Surrogate-model predictions

We ran surrogate r²SCAN+rVV10 on rhombohedral SrSn2As2(0001) covered by hexagonal Pt2Si3(0001) and found that its ideal work of separation (W_sep) is 1.06 J/m2.
We ran surrogate r²SCAN+rVV10 on P4/mmm TiAl(001) on R-3m AgScO2(01-12) (remark: this method failed a lab check: work of separation) and found that its ideal work of separation (W_sep) is 3.04 J/m2.
We ran surrogate r²SCAN+rVV10 on rhombohedral ZnPtF6(01-12) covered by tetragonal W5Si3(101) (remark: this method failed a lab check: work of separation) and found that its ideal work of separation (W_sep) is 3.74 J/m2.
We ran surrogate r²SCAN+rVV10 on Cmcm CsCuO(110) on C2/m HgCdO2(010) and found that its ideal work of separation (W_sep) is 0.48 J/m2.
We ran surrogate r²SCAN+rVV10 on SnSe(111) (Cmcm) covered by rhombohedral CuRhO2(10-11) and found that its ideal work of separation (W_sep) is 1.4 J/m2.
We ran surrogate r²SCAN+rVV10 on Pm-3m LaPb3(111) on P63/mmc NbSe2(0001) and found that its ideal work of separation (W_sep) is 1.01 J/m2.
We ran surrogate r²SCAN+rVV10 on hexagonal NbN(10-11) covered by Pu2C3-type Y2C3(110) and found that its ideal work of separation (W_sep) is 2.83 J/m2.
When Ce(111) on quartz-type SiO2(0001) is calculated with surrogate r²SCAN+rVV10 (remark: this method failed a lab check: a work of adhesion's change between two substrates), the separation work is 0.42 J/m2.
When β-ZrMo2O8(20-1) covered by orthorhombic YCuS2(001) is calculated with surrogate r²SCAN+rVV10, the ideal work of separation (W_sep) is 0.39 J/m2.
When marcasite-type NiSb2(010) covered by hexagonal AuSn(0001) is calculated with surrogate r²SCAN+rVV10, the ideal work of separation (W_sep) is 1.54 J/m2.
We ran surrogate r²SCAN+rVV10 on Imma SiB3(010) on F-43m InAs(110) and found that its ideal work of separation (W_sep) is 1.71 J/m2.
We ran surrogate r²SCAN+rVV10 on orthorhombic Mo2C(010) covered by fcc Co(110) and found that its ideal work of separation (W_sep) is 4.11 J/m2.